Machine-learning estimates, not calculations

formula  theory  remark  work of separation [J/m²]
P63/mmc Mg(10-10) on Fm-3m Cu(111)  surrogate r²SCAN+rVV10  -  2.3
PdHg(101) on TaP(101)  surrogate r²SCAN+rVV10  -  2.39
Fm-3m ScSb(100) on R-3m PdCoO2(01-12)  surrogate r²SCAN+rVV10  -  2.05
CuAu(101) in contact with wurtzite-type GaN(10$\bar{1}$0)  surrogate r²SCAN+rVV10  this method failed its lab check  1.62
I4/mcm Hf2Si(001) on Cmcm CrB(010)  surrogate r²SCAN+rVV10  -  5.85
Na(110) on PdTe(10$\bar{1}$1)  surrogate r²SCAN+rVV10  -  1.31
Hf$_5$Al$_3$N(0001) on TaSi$_2$(0001)  surrogate r²SCAN+rVV10  -  3.86
I-42d CuBSe2(101) on P4/nmm WO3(001)  surrogate r²SCAN+rVV10  -  0.64
hexagonal Co(10$\bar{1}$0) on BiInO$_3$(010)  surrogate r²SCAN+rVV10  this method failed a lab check: work of separation  1.72
YZn(110) on CaAg(111)  surrogate r²SCAN+rVV10  -  1.64
Fe(110) on orthorhombic SrZrO$_3$(001)  surrogate r²SCAN+rVV10  this method failed a lab check: work of separation  1.69
SrTiO$_3$(100) on CaZrO$_3$(100)  surrogate r²SCAN+rVV10  -  1.53
R-3m Pt2Te3(0001) on Im-3m Cr(100)  surrogate r²SCAN+rVV10  -  1.43
ScPtSb(110) on YScO$_3$(100)  surrogate r²SCAN+rVV10  -  1.26
P63/mmc Er(10-11) on P6/mmm ScB2(11-20)  surrogate r²SCAN+rVV10  -  3.41
R-3m CdCl2(0001) on Fm-3m BaF2(111)  surrogate r²SCAN+rVV10  -  0.22
Ce(111) in contact with rock salt-type HfC(001)  surrogate r²SCAN+rVV10  this method has passed no lab check, and failed one on pairs that react  2.34
NbSi$_2$(0001) on hexagonal CdSe(0001)A  surrogate r²SCAN+rVV10  this method failed a lab check: work of separation  1.06
Mg$_2$Ge(111) on cubic C(111)  surrogate r²SCAN+rVV10  -  2.16
YCo$_5$(11$\bar{2}$1) on LaCuO$_2$(11$\bar{2}$0)  surrogate r²SCAN+rVV10  this method failed a lab check: work of separation  1.65
YPd$_3$(111) on Zr(0001)  surrogate r²SCAN+rVV10  -  3.64
CoPt(100) on HgIn(01$\bar{1}$2)  surrogate r²SCAN+rVV10  -  2.78
BiS$_2$(10$\bar{1}$) on Ba$_2$ZrO$_4$(001)  surrogate r²SCAN+rVV10  -  0.86
Ti$_3$SiC$_2$(0001) on NiMnSb(111)  surrogate r²SCAN+rVV10  -  3.63
Ni$_3$Si(110) on Ni$_3$C(01$\bar{1}$2)  surrogate r²SCAN+rVV10  -  4.55
Ca(111) in contact with δ-MoN-type MoN(10$\bar{1}$0)  surrogate r²SCAN+rVV10  this method has passed no lab check, and failed one on pairs that react  2.35
CuAu$_3$(100) on Pd$_{20}$Te$_7$(01$\bar{1}$2)  surrogate r²SCAN+rVV10  -  2.44
Au(001) in contact with SiO$_2$(001) (α-cristobalite type)  surrogate r²SCAN+rVV10  this method failed a lab check: a work of adhesion's change between two substrates  1.21
BiFeO$_3$(11$\bar{2}$0) on CuBSe$_2$(101)  surrogate r²SCAN+rVV10  -  1.16
Cmcm NiB(111) on I4/mcm Cr5B3(112)  surrogate r²SCAN+rVV10  -  4.96
Pm-3m CoAl(110) on Fm-3m ThN(100)  surrogate r²SCAN+rVV10  -  2.44
AlSb(111)B on GaSb(111)B  surrogate r²SCAN+rVV10  -  1.46